Formula; Symmetry; Case; Functional; Remark; Result
La5Sr intermetallic; #12; -; ML-r²SCAN; -; bulk modulus K 19.3 GPa
SrPd4P6; C2/c; neutral Pd vacancy, Pd-rich; ML-r²SCAN; -; formation energy E_f 2.32 eV
Mn2ZrSiO6; #146; -; ML-r2SCAN+U; -; conduction-band effective mass 2.71 m₀
P4/mmm TiAlN2(001) [rock salt (100)]/P4/nmm Ba2OTe(001) contact, coincidence cell 2; -; -; ML-r2SCAN+rVV10 with HSE06 band edges; this method failed a lab check; electron injection barrier -0.16 eV
Ti3Os on amorphous SiO2; -; -; ML-r²SCAN; "a learned potential made the glass; this method failed a lab check"; effective work function 3.70 eV
sodium silver titanium telluride (NaAg3Ti2Te6); #157; -; ML-r2SCAN+rVV10; -; modulus of elasticity in shear 13.2 GPa
cesium cobalt ruthenium fluoride (CsCoRuF6); #2; (10-2) face, from the bulk band edges; ML-r2SCAN+U; -; ionization energy 4.99 eV
amorphous Hf0.66Ta0.18Si0.16 alloy; -; -; ML-r²SCAN; "a learned potential made the glass; the modulus is about 15% above a fully relaxed glass's"; modulus of elasticity 122 GPa
In3Zr on amorphous HfO2; -; -; ML-r²SCAN; "a learned potential made the glass; this method failed a lab check"; effective work function 3.87 eV
GeS2 (germanium disulfide); #14; P_S defect, optimal growth conditions for forming the defect; ML-r2SCAN+rVV10 with HSE06 band edges; further charges may be stable; defect formation energy E^f for a mid-gap Fermi level 1.21 eV
GaCuSn3; Cmmm; -; ML-r²SCAN; -; ΔEf 0.15 eV atom⁻¹
cubic barium calcium tungstate; -; -; ML-r²SCAN; without LO-TO splitting; highest-frequency Γ mode without LO–TO splitting 839 cm-1
ReAl2Sn; Pmm2; -; ML-r²SCAN; -; bulk modulus K 132 GPa
SrLa7Zn16Ir8 intermetallic; #1; -; ML-r²SCAN; -; bulk modulus K 88 GPa
KCuCl3 (potassium copper trichloride); #72; -; ML-r2SCAN+U+rVV10; -; hole effective mass 3.01 m₀
silver tantalum sulfide (Ag3TaS4); #121; -; ML-r²SCAN; -; ε(0) 8.1
P4/nmm LaOF(100) deposited on P63/m Si3N4(10-10); -; -; ML-r2SCAN+rVV10; this method failed a lab check; W_sep 2.23 J/m2
La2MgZn2 intermetallic; #65; -; ML-GGA-PBEsol; -; bulk modulus K 44.6 GPa
Au(111) on LaAlO3(11−20) (rhombohedral perovskite structure); -; -; ML-r2SCAN+rVV10; this method failed a lab check; W_sep 0.83 J/m2
CdSb2O4; #135; In_Cd defect, optimal growth conditions for forming the defect; ML-r2SCAN with HSE06 band edges; further charges may be stable; defect formation energy E^f for a mid-gap Fermi level -0.24 eV
amorphous aluminum hafnium oxynitride (Al0.75Hf0.25O1.438N0.125); -; -; ML-r²SCAN; a learned potential made the glass; static dielectric constant 11.5
InB2O3(OH); #14; -; ML-r2SCAN+D4; -; bulk modulus K 105 GPa
NaAu5 intermetallic; #191; -; ML-r²SCAN; -; bulk modulus K 104 GPa
a-Al0.66Zr0.29Hf0.05O1.67; -; -; ML-r²SCAN; a learned potential made the glass; static dielectric constant 13.4
Cs2GeF4; Cmcm; -; ML-r²SCAN; -; predicted electronic band gap 3.41 eV
a-Sb0.47Ge0.36S0.17; -; -; ML-r2SCAN+rVV10; a learned potential made the glass; mass density (ρ) 5.31 g/cm³
lutetium lanthanum oxide (LuLaO3); #82; -; ML-r2SCAN+rVV10; -; bulk modulus K 147 GPa
amorphous HfSiO4 covered by MnSi3; -; -; ML-r²SCAN; "a learned potential made the glass; this method failed a lab check"; effective work function 4.35 eV
Pnma YCuS2(100)/I4mm Pb2ZrTiO6(110) [perovskite (100)] interface; -; -; ML-r2SCAN+rVV10 with HSE06 band edges; -; ΔEv (YCuS2 relative to Pb2ZrTiO6) 2.02 eV
Mn2Ti3SnO12; C2/m; -; ML-r2SCAN+U; -; predicted electronic band gap 1.47 eV
ordered ZnS0.75Se0.25(100) surface; #215; -; ML-r2SCAN+rVV10; -; surface energy per unit area 0.84 J/m2
CdSSe (18.75% Se)/Al0.375Ga0.625As0.6875P0.3125 interface on In0.3125Al0.6875P(001); -; -; ML-HSE06+SOC; this method failed a lab check; ΔEv (CdS0.8125Se0.1875 relative to Al0.375Ga0.625As0.6875P0.3125) -0.87 eV